ZrRa2O4 (space group Pbam, no. 55), (111) face, from the bulk band edges / ML-HSE06 / ionization potential: 4.34 eV
Rb3HoV2O8 (space group P2_1/m, no. 11), (100) face, from the bulk band edges / ML-r2SCAN (remark: 4f levels left out) / ionization potential: 4.96 eV
KRbC2 (space group Pnma, no. 62), (010) face, from the bulk band edges / ML-r2SCAN / ionization potential: 4.15 eV
Zn4C2O12P2 (space group P2_1/c, no. 14), (011) face, from the bulk band edges / ML-HSE06 / ionization potential: 8.60 eV
GaRhO3 (space group P21/c), (10-1) surface, from the bulk band edges / ML-r2SCAN / ionization potential: 5.64 eV
Fr2PaF7 (space group C2/c), (20-1) surface, from the bulk band edges / ML-r2SCAN / ionization potential: 8.23 eV
Ba5Bi4 (space group Cmce), (111) surface, from the bulk band edges / ML-r²SCAN+rVV10 / ionization potential: 2.91 eV
SnMgTeO6 (space group P4_2nm, no. 102), (100) face, from the bulk band edges / ML-HSE06 / ionization potential: 9.57 eV